| Compound | Symmetry | System | Method | Remark | Result |
|---|---|---|---|---|---|
| MgPdCu | P3 | - | ML-r²SCAN | - | electrical resistivity at 300 K 8.0 μΩ·cm |
| amorphous Si56C20B19H5 at 2.275 g/cm³ | - | - | ML-r2SCAN+rVV10 | a learned potential made the glass | E_form 0.29 eV/atom |
| amorphous Ge30Si17Se31Ga22 | - | - | an ML model of a learned potential | - | mass per unit volume 4.47 g/cm3 |
| MnMg3Se4 | Pmn2_1 | selenium antisite on the manganese site, at the chemical potential limit most favorable to the defect | ML-r2SCAN+rVV10 with HSE06 band edges | further charges may be stable | midgap formation energy 1.67 eV |
| Fm-3m KI(110) on Pbca HfO2(010) | - | - | ML-r2SCAN+rVV10 with HSE06 band edges | - | valence band discontinuity ΔE_v (positive if higher in KI) 1.41 eV |
| Re(0001) contact to single-layer α-In2Se3 (tetrahedral In down) | - | - | ML-r2SCAN+rVV10 | - | unrelaxed work of separation W_sep 3.04 J/m^2 |
| interface between ErS and H-terminated diamond(110) | - | - | ML-r²SCAN | - | interfacial energy σ -0.27 J/m^2 |
| BaSc4Te7 | P6_3/mmc | - | ML-r2SCAN+rVV10 | - | bulk modulus B_0 38.4 GPa |